Surrogate-model predictions for known or invented materials (not first-principles results):

non-crystalline AgGeAsSe (atomic ratio Ag:Ge:As:Se = 12:25:26:37); ML-r2SCAN with HSE06's shift (remark: a learned potential made the glass; this method failed a lab check); estimated E_g (Tauc) 0.74 eV